| compound | space group | case | method | remark | result |
|---|---|---|---|---|---|
| Al0.75Ga0.25As0.8125P0.1875/Al0.25Ga0.75As0.5625Sb0.4375 on GaAs(001) | - | - | ML-HSE06 with spin–orbit coupling | this method failed a lab check | conduction band lineup (Al0.25Ga0.75As0.5625Sb0.4375 measured from Al0.75Ga0.25As0.8125P0.1875) 0.18 eV |
| Mn(H2PO4)2 | C2/c, #15 | - | ML-r2SCAN+rVV10 | - | estimated bandgap energy 4.05 eV |
| monolayer PbI2 on Co(0001) | - | - | ML-r2SCAN+rVV10 | - | work of adhesion W_adh for rigid separation 0.59 J/m^2 |
| cadmium(II) selenide (CdSe) | P6_3mc, #186 | (11-20) surface, from the bulk band edges | ML-HSE06 | - | ionization energy 6.27 eV |
| TaNbGe2As2 | P4mm | - | ML-r2SCAN | - | formation energy from the elements -0.46 eV atom⁻¹ |
| trirutile-type magnesium ditantalate | - | neutral V_Ta defect, Ta-rich growth conditions | ML-r2SCAN | - | defect formation enthalpy ΔHf 16.20 eV |
| Nb2TiP2 | P4/mbm | - | ML-r2SCAN | - | free-carrier plasma frequency 3.57 eV |
| amorphous Si23As23Mg8Se46 | - | - | ML-r2SCAN+rVV10 | a learned potential made the glass | Young's modulus 21.5 GPa |
| MgAl2GeSe4S2 | Fmm2 | - | ML-HSEsol | - | ion-clamped dielectric constant 5.10 |
| amorphous Sb82Sn18 oxide | - | - | ML-r2SCAN+rVV10 | a learned potential made the glass | Young's modulus 84 GPa |
| La2PtZn | P2_1/m, #11 | - | ML-r2SCAN+rVV10 | - | estimated bandgap energy 0.00 eV |
| Si0.31Mg0.3Y0.24Al0.15O1.39N0.07 glass | - | - | ML-r2SCAN+rVV10 | a learned potential made the glass | Young's modulus 111 GPa |